{"formula": "rhombohedral SrGa₂O(BO₃)₂", "sg": "R32", "xc": "ML-r2SCAN+U", "hole mass [m_e]": 12}
{"formula": "monoclinic Bi₂SiS₅", "sg": "P2₁", "xc": "ML-r2SCAN+rVV10", "shear modulus [GPa]": 16}
{"formula": "cubic Ca₆SnO₈", "sg": "Fm3̄m", "case": "at 300 K", "xc": "ML-r2SCAN", "isotopically pure lattice thermal conductivity [W/(m K)]": 9}
{"formula": "monoclinic VCl₂·2H₂O", "sg": "C2/m", "xc": "ML-r2SCAN+U+rVV10", "mean electron mass [electron masses]": 2.2}
{"formula": "tetragonal Ba₄Hf₃O₁₀", "sg": "I4/mmm", "case": "W-for-Hf substitution", "xc": "ML-HSE06", "remark": "further charges may be stable", "transition level above valence band (+1/0) [eV]": 3.7}
{"formula": "Nb5N4", "sg": "P1", "xc": "ML-r2SCAN", "mean linear thermal expansion at 300 K [ppm/K]": 5}
{"formula": "amorphous As₂₈Ge₁₆S₅₆", "xc": "ML-r2SCAN+D3", "remark": "a learned potential made the glass", "estimated gap without tail states [eV]": 2.1}
{"formula": "tetragonal CuZn₂GaSe₄", "sg": "I4̄2m", "case": "(001) face", "xc": "ML-r2SCAN+rVV10", "surface energy [J/m²]": 0.7}
{"formula": "BeMgSi2P4", "sg": "I-4", "case": "Mg on Be's site, in the growth that favours it most", "xc": "ML-r2SCAN with HSE06 band edges", "remark": "further charges may be stable", "formation energy with Fermi level in mid gap [eV]": 0.1}
{"formula": "amorphous 68.4SiO₂–28SrO–3.6La₂O₃ (mol%)", "xc": "ML-r2SCAN+rVV10", "remark": "a learned potential made the glass", "Young's modulus [GPa]": 65}
{"formula": "α-SnWO₄(010) grown on tetragonal CaO₂(001)", "xc": "ML-r2SCAN+rVV10 with HSE06 band edges", "valence offset (film less substrate) [eV]": 1.0}
{"formula": "tetragonal Ag₂Al₂O(SbO₄)₂", "sg": "I4₁/amd", "xc": "ML-r2SCAN", "electronic permittivity": 3.7}